Neural-network predictions (not first-principles results):

[ML-r²SCAN] LiEuLuS3 [C2/m]: G-modulus = 39.9 GPa
[ML-G0W0 with spin-orbit coupling] FLiBe [P4₁22]: predicted energy gap = 11.26 eV